Estimated by a model fitted to DFT

bulk 2H-MoS2, Hf_Mo-N_S complex
functional: estimated HSE06
binding energy (positive if they attract) (Hf_Mo(-2) + N_S(-1) → Hf_Mo–N_S(-3)): -0.77 eV

monoclinic HfO2 (space group P21/c), P on O's site next to interstitial vanadium (V, which isn't a vacancy)
functional: ML-DFT-HSE06
pair binding energy for (P_O–vanadium_i)^{6+} formed from P_O^{3+} + vanadium_i^{3+} (positive = bound): -0.93 eV

A-La2O3, Cl interstitial with substitutional As on the La site as its nearest neighbour
functional: ML-HSE06
defect-pair binding energy for As_La(-4) + Cl_i(-1) → As_La–Cl_i(-5): 0.38 eV

cuprite Cu2O, nearest-neighbor pair of Te on the O site and a Sn_Cu substitution
functional: surrogate HSE06
neutral-state association energy: 0.02 eV

wurtzite AlN, Sn at a site normally held by Al in the first coordination shell of a single Mn atom replacing Al
functional: ML-HSE06
binding energy of the complex formed via Mn_Al(-1) + Sn_Al(-1) → Mn_Al–Sn_Al(-2): -0.21 eV

θ-Al2O3 (space group C2/m), Co interstitial as a nearest neighbour of the Cl_i defect
functional: ML-HSE06
binding energy with pair and constituents neutral: 2.63 eV

α-quartz GeO2 (space group P3121), interstitial Ni in the first coordination shell of C substituting for O
functional: estimated HSE06
Fermi-level-dependent binding energy at mid-gap: 1.72 eV

periclase (MgO), substitutional Sb on the Mg site in the first coordination shell of Zr at a site normally held by Mg
functional: surrogate HSE06
binding energy of the neutral pair: 1.41 eV

germanium, tin on the germanium site paired with an extra, interstitial nitrogen atom
functional: surrogate HSE06
binding energy (positive if they attract) (Fermi level at mid-gap): 0.2 eV

diamond cubic Si (space group Fd-3m), Ag_Si-Cl_i complex
functional: estimated HSE06
stabilization energy of the pair in Ag_Si(-1) + Cl_i(0) → Ag_Si–Cl_i(-1): 1.45 eV

m-ZrO2, phosphorus atom occupying a zirconium site beside lithium at a zirconium site
functional: estimated HSE06
binding energy for E_F pinned at mid-gap: 1.32 eV

HfSiO4 (space group I41/amd), As on Hf's site next to Na on Si's site
functional: ML-predicted HSE06
equilibrium binding energy at the conduction band's bottom: -1.97 eV